ML-HSE06 predicts that amorphous As–S (53 at.% As and 47 at.% S) (remark: a learned potential made the glass) has an estimated energy gap excluding band tails of 2.4 eV.

ML-r2SCAN predicts that amorphous Si-Ti-O (cation ratio Si:Ti = 80:20) (remark: a learned potential made the glass) has an estimated energy gap including band tails of 3.8 eV.

ML-r2SCAN gives amorphous Ge oxynitride with 16% N (remark: a learned potential made the glass) an estimated energy gap including band tails of 2.8 eV.

ML-HSE06 gives amorphous Si16As11Te73 (remark: a learned potential made the glass) an estimated energy gap excluding band tails of 1.5 eV.

ML-r2SCAN+D3 gives amorphous Ga–Si–Te–S (11 at.% Ga, 7 at.% Si, 38 at.% Te and 44 at.% S) (remark: a learned potential made the glass) an estimated energy gap excluding band tails of 1.1 eV.

ML-r2SCAN+D3 predicts that amorphous Ga–Sb–Te–Se (38 at.% Ga, 5 at.% Sb, 27 at.% Te and 30 at.% Se) (remark: a learned potential made the glass) has an estimated energy gap excluding band tails of 1.6 eV.

ML-r2SCAN gives amorphous SiAlON (21.7 at.% Si, 16.3 at.% Al, 50.2 at.% O and 11.8 at.% N) (remark: a learned potential made the glass) an estimated energy gap including band tails of 3.8 eV.

ML-r2SCAN predicts that amorphous silicon magnesium scandium oxide (Mg/(Si+Mg+Sc) = 0.26, Sc/(Si+Mg+Sc) = 0.22) (remark: a learned potential made the glass) has an estimated energy gap including band tails of 4.3 eV.

ML-HSE06 predicts that amorphous aluminum silicon lanthanum oxide (Si/(Al+Si+La) = 0.37, La/(Al+Si+La) = 0.07) (remark: a learned potential made the glass) has an estimated energy gap including band tails of 5.5 eV.

ML-r2SCAN gives amorphous zinc magnesium yttrium oxide (Mg/(Zn+Mg+Y) = 0.15, Y/(Zn+Mg+Y) = 0.08) (remark: a learned potential made the glass) an estimated energy gap including band tails of 2.5 eV.

ML-HSE06 predicts that amorphous Si–Te–Se (25 at.% Si, 17 at.% Te and 58 at.% Se) (remark: a learned potential made the glass) has an estimated energy gap excluding band tails of 2.3 eV.

ML-r2SCAN+D3 predicts that amorphous Ge31Si14Sb12Se43 (remark: a learned potential made the glass) has an estimated energy gap excluding band tails of 1.4 eV.

ML-HSE06 predicts that amorphous Ga–Ge–As–S (9 at.% Ga, 13 at.% Ge, 16 at.% As and 62 at.% S) (remark: a learned potential made the glass) has an estimated energy gap excluding band tails of 2.7 eV.

ML-HSE06 gives amorphous silicon scandium titanium oxide (Sc/(Si+Sc+Ti) = 0.28, Ti/(Si+Sc+Ti) = 0.17) (remark: a learned potential made the glass) an estimated energy gap including band tails of 4.7 eV.

ML-r2SCAN predicts that amorphous lanthanum aluminum silicon oxide (Al/(La+Al+Si) = 0.33, Si/(La+Al+Si) = 0.16) (remark: a learned potential made the glass) has an estimated energy gap including band tails of 4.2 eV.

ML-HSE06 gives amorphous SiTaON (16.3 at.% Si, 15.7 at.% Ta, 60.5 at.% O and 7.5 at.% N) (remark: a learned potential made the glass) an estimated energy gap including band tails of 4.0 eV.

ML-HSE06 predicts that amorphous lanthanum silicon yttrium oxide (Si/(La+Si+Y) = 0.34, Y/(La+Si+Y) = 0.21) (remark: a learned potential made the glass) has an estimated energy gap including band tails of 5.5 eV.

ML-HSE06 predicts that amorphous As–Sb–Te (40 at.% As, 39 at.% Sb and 21 at.% Te) (remark: a learned potential made the glass) has an estimated energy gap excluding band tails of 1.2 eV.

ML-r2SCAN predicts that amorphous Si61Y31Ta8 oxide (remark: a learned potential made the glass) has an estimated energy gap including band tails of 4.3 eV.

ML-r2SCAN gives amorphous aluminum silicon yttrium oxide (Si/(Al+Si+Y) = 0.3, Y/(Al+Si+Y) = 0.27) (remark: a learned potential made the glass) an estimated energy gap including band tails of 4.5 eV.

ML-r2SCAN predicts that amorphous aluminum strontium silicon oxide (Sr/(Al+Sr+Si) = 0.18, Si/(Al+Sr+Si) = 0.12) (remark: a learned potential made the glass) has an estimated energy gap including band tails of 4.1 eV.

ML-HSE06 predicts that amorphous Ge–Se–S (18 at.% Ge, 34 at.% Se and 48 at.% S) (remark: a learned potential made the glass) has an estimated energy gap excluding band tails of 2.8 eV.

ML-HSE06 gives amorphous silicon aluminum strontium oxide (Al/(Si+Al+Sr) = 0.33, Sr/(Si+Al+Sr) = 0.03) (remark: a learned potential made the glass) an estimated energy gap including band tails of 5.8 eV.

ML-r2SCAN predicts that amorphous silicon aluminum lanthanum magnesium oxide (Al/(Si+Al+La+Mg) = 0.27, La/(Si+Al+La+Mg) = 0.23, Mg/(Si+Al+La+Mg) = 0.17) (remark: a learned potential made the glass) has an estimated energy gap including band tails of 4.3 eV.

ML-r2SCAN gives amorphous SiLaON (20.3 at.% Si, 19.5 at.% La, 40.9 at.% O and 19.3 at.% N) (remark: a learned potential made the glass) an estimated energy gap including band tails of 3.2 eV.

ML-r2SCAN gives amorphous SiAlYON (28.38 at.% Si, 7.74 at.% Al, 0.74 at.% Y, 50.52 at.% O and 12.63 at.% N) (remark: a learned potential made the glass) an estimated energy gap including band tails of 3.9 eV.

ML-HSE06 gives amorphous Ga–As–Se (16 at.% Ga, 32 at.% As and 52 at.% Se) (remark: a learned potential made the glass) an estimated energy gap excluding band tails of 2.1 eV.

ML-r2SCAN predicts that amorphous silicon calcium oxide (Ca/(Si+Ca) = 0.09) (remark: a learned potential made the glass) has an estimated energy gap including band tails of 4.7 eV.

ML-HSE06 gives amorphous Ga–Ge–Te–Se (6 at.% Ga, 39 at.% Ge, 40 at.% Te and 15 at.% Se) (remark: a learned potential made the glass) an estimated energy gap excluding band tails of 1.4 eV.

ML-r2SCAN+D3 gives amorphous Si13Se87 (remark: a learned potential made the glass) an estimated energy gap excluding band tails of 1.8 eV.

ML-r2SCAN+D3 predicts that amorphous Ge–Si–Se (26 at.% Ge, 4 at.% Si and 70 at.% Se) (remark: a learned potential made the glass) has an estimated energy gap excluding band tails of 1.8 eV.

ML-r2SCAN predicts that amorphous lanthanum aluminum titanium silicon oxide (Al/(La+Al+Ti+Si) = 0.4, Ti/(La+Al+Ti+Si) = 0.07, Si/(La+Al+Ti+Si) = 0.05) (remark: a learned potential made the glass) has an estimated energy gap including band tails of 3.8 eV.